Li4Ga3Si3O12Cl in P-43n
functional: ML-HSE06
n_max − n_min: 0.003

Cs4Sb3Pt2O10 in P1
functional: ML-HSE06
n_max − n_min: 0.401

BaBiO(AsO4) in P-1
functional: ML-r²SCAN
n_max − n_min: 0.108

orthorhombic AlCr6B5O15F7 in Pmn2_1
functional: ML-HSE06
n_max − n_min: 0.087

orthorhombic ordered Cd0.4Zn0.6O in Cmc2_1
functional: ML-r2SCAN and HSE06
n_max − n_min: 0.020

hexagonal titanium nitride Ti3N4 in P6_3/m
functional: ML-r²SCAN
n_max − n_min: 0.224

Li20Mn3S13 in P2/m
functional: ML-HSE06
n_max − n_min: 0.017

rhombohedral gold aluminum sulfide AuAlS2 in R-3m
functional: ML-r²SCAN
n_max − n_min: 0.345

monoclinic NaPd(SO4)2 in C2/m
functional: ML-r²SCAN
n_max − n_min: 0.368

triclinic Ba2CuGaO3S in P-1
functional: ML-r²SCAN
n_max − n_min: 0.098

orthorhombic calcium zirconium fluoride CaZrF6 in Cmme
functional: ML-HSE06
n_max − n_min: 0.021

trigonal ordered W0.75Mo0.25TeSe in P3m1
functional: ML-HSE06
n_max − n_min: 1.451